Estimated by a model fitted to DFT

## tetragonal Cu2CdSiTe4(001)/orthorhombic CaBr2(010) junction
estimated r2SCAN+rVV10 results
work of separation: 0.26 J/m²

## orthorhombic Zr2Se(100)/tetragonal BaWO4(101) junction
estimated r2SCAN+rVV10 results
remark: this method failed a lab check: work of separation
work of separation: 0.52 J/m²